ML-r2SCAN+rVV10 and r2SCAN predicts that PSeF in P21 has a maximum effective transverse piezoelectric coefficient e31,f of 0.16 C/m². ML-r2SCAN+rVV10 and r2SCAN predicts that AlZnInSe3S in No. 1 has a maximum effective transverse piezoelectric coefficient e31,f of 0.23 C/m². ML-r2SCAN+rVV10 and r2SCAN gives ordered Ga1.5In0.5Se3 in No. 160 a maximum effective transverse piezoelectric coefficient e31,f of 0.20 C/m². ML-r²SCAN gives CaGe(SeO4)3 in No. 161 a maximum effective transverse piezoelectric coefficient e31,f of 0.25 C/m². ML-r2SCAN+rVV10 and r2SCAN predicts that Ba2LaBSe5 in No. 36 has a maximum effective transverse piezoelectric coefficient e31,f of 0.25 C/m². ML-r2SCAN+rVV10 and r2SCAN predicts that HgGa2Te3Se in Cm has a maximum effective transverse piezoelectric coefficient e31,f of 0.23 C/m². ML-r²SCAN predicts that Ba2Sr2Ca2H7Cl4F in No. 25 has a maximum effective transverse piezoelectric coefficient e31,f of 0.19 C/m². ML-r²SCAN predicts that LiBr in F-43m has a maximum effective transverse piezoelectric coefficient e31,f of 0.22 C/m². ML-r2SCAN+rVV10 and r2SCAN predicts that AlIn4Ga6Cu3Te14 in P-42m has a maximum effective transverse piezoelectric coefficient e31,f of 0.08 C/m². ML-r2SCAN+U and HSE06 gives melilite-type Ba2MnGe2O7 a maximum effective transverse piezoelectric coefficient e31,f of 0.11 C/m². ML-r2SCAN+rVV10 and r2SCAN predicts that Sn3GeH12C4O12 in No. 112 has a maximum effective transverse piezoelectric coefficient e31,f of 0.18 C/m². ML-r²SCAN predicts that MgBeSi2N4 in No. 82 has a maximum effective transverse piezoelectric coefficient e31,f of 0.5 C/m². ML-r²SCAN gives CaZr(AsO4)2 in No. 119 a maximum effective transverse piezoelectric coefficient e31,f of 0.5 C/m². ML-r2SCAN+rVV10 and r2SCAN predicts that MgAl2Te3Se in No. 1 has a maximum effective transverse piezoelectric coefficient e31,f of 0.15 C/m². ML-r²SCAN gives Sr4Sc2TiSi2O13 in No. 44 a maximum effective transverse piezoelectric coefficient e31,f of 0.8 C/m². ML-r²SCAN predicts that BeNiGe2As4 in No. 82 has a maximum effective transverse piezoelectric coefficient e31,f of 0.23 C/m². ML-r²SCAN gives Ga5Sb2PS3 in No. 25 a maximum effective transverse piezoelectric coefficient e31,f of 0.28 C/m². ML-r²SCAN gives MgTiIrAl in F-43m a maximum effective transverse piezoelectric coefficient e31,f of 0.30 C/m². ML-r2SCAN+rVV10 and r2SCAN gives Na2GeS3 in Cmc21 a maximum effective transverse piezoelectric coefficient e31,f of 0.27 C/m². ML-r2SCAN and HSE06 gives CsNbSb2S7 in No. 5 a maximum effective transverse piezoelectric coefficient e31,f of 0.5 C/m². ML-r²SCAN predicts that Er2(CO3)3 in No. 199 has a maximum effective transverse piezoelectric coefficient e31,f of 0.19 C/m². ML-r2SCAN+rVV10 and r2SCAN predicts that ordered In0.25Ga0.75Se in No. 186 has a maximum effective transverse piezoelectric coefficient e31,f of 0.027 C/m². ML-r²SCAN predicts that Sm3CuGeS7 in No. 173 has a maximum effective transverse piezoelectric coefficient e31,f of 1.3 C/m². ML-r²SCAN gives Na3(NO3)2(N3) in Cmc21 a maximum effective transverse piezoelectric coefficient e31,f of 0.25 C/m².